Estimates for ideal, clean interfaces

formula, functional, remark, work of separation [J/m²]
Fd-3m LiGa(111) on P-3m1 CaMg2As2(0001), ML-estimated r²SCAN+rVV10, this method failed a lab check: work of separation, 1.2
P6422 TaSi2(0001) on Cmc21 Mg2PN3(100), ML-estimated r²SCAN+rVV10, this method failed a lab check: work of separation, 1.4
BiO₂(100)/Ge₂ON₂(110) interface, ML-estimated r²SCAN+rVV10, -, 1.9
SrPd₂(100)/Pd(100) interface, ML-estimated r²SCAN+rVV10, -, 3.1